Surrogate-model predictions for possibly hypothetical materials:

Calculations on Ba2GeTe4 (I-4, #82) with ML-DFT-HSE06 yield a predicted energy band gap of 1.04 eV.
Calculations on Cd4Cu5I2O15 (P3m1, #156) with ML-DFT-HSE06 yield a predicted energy band gap of 0.03 eV.
Calculations on Ba2Ti6O13 (Pm) with ML-DFT-HSE06 yield a predicted energy band gap of 1.19 eV.
With ML-DFT-HSE06, we obtain for NaLuMn6O8 (Pm-3, #200) a predicted energy band gap of 2.12 eV.
Calculations on PdTeS4 (C2/m) with ML-DFT-HSE06 yield a predicted energy band gap of 0.38 eV.
Calculations on Zn5Re2N8 (P-4) with ML-DFT-HSE06 yield a predicted energy band gap of 2.14 eV.
With ML-DFT-HSE06, we obtain for Ca3MgTa3NbP12 (Amm2, #38) a predicted energy band gap of 0.00 eV.
With ML-DFT-HSE06, we obtain for CrOF2 (C2/m, #12) a predicted energy band gap of 2.39 eV.
With ML-G0W0 with spin-orbit coupling, we obtain for RbSbGeO5 (Pna21, #33) a predicted energy band gap of 5.30 eV.
Calculations on Nb7H5ClP4 (P2/m) with ML-DFT-HSE06 yield a predicted energy band gap of 0.00 eV.
With ML-DFT-HSE06, we obtain for Sr2CaNpN4 (Fmm2, #42) a predicted energy band gap of 2.43 eV.
With ML-evGW0, we obtain for K2(SH)F (P21/m) a predicted energy band gap of 6.68 eV.
With ML-DFT-HSE06, we obtain for BaZr2O5 (Pnma, #62) a predicted energy band gap of 5.37 eV.
With ML-DFT-HSE06, we obtain for BaNiSc2O5 (P1, #1) a predicted energy band gap of 4.00 eV.
Calculations on Fr2AmCl6 (I4/mmm, #139) with ML-DFT-HSE06 yield a predicted energy band gap of 1.73 eV.
With ML-DD-r2SCANH, we obtain for DyNaS2 (R-3m) (remark: 4f levels left out) a predicted energy band gap of 3.93 eV.
With ML-GW (G0W0@r2SCAN), we obtain for RbH (Fm-3m, #225) a predicted energy band gap of 5.45 eV.
With ML-DD-r2SCANH with spin-orbit coupling, we obtain for Li4Au5CuCd4In10S24 (P-4, #81) a predicted energy band gap of 1.45 eV.
Calculations on GaP3N3O3 (P-1, #2) with ML-DFT-HSE06 yield a predicted energy band gap of 4.53 eV.
Calculations on SiSn2GeAs2Se10 (P-1, #2) with ML-DFT-HSE06 yield a predicted energy band gap of 1.57 eV.
Calculations on BaFeSi4Se10 (P21212, #18) with ML-DFT-HSE06 yield a predicted energy band gap of 2.52 eV.
With ML-DFT-HSE06, we obtain for ScAg3GaBi3 (P4/nmm, #129) a predicted energy band gap of 0.00 eV.
With ML-DFT-HSE06, we obtain for Mg6NiO8 (R3) a predicted energy band gap of 3.32 eV.
With ML-HSE06 with spin-orbit coupling, we obtain for Ag18Se6S2O (P3m1, #156) a predicted energy band gap of 0.71 eV.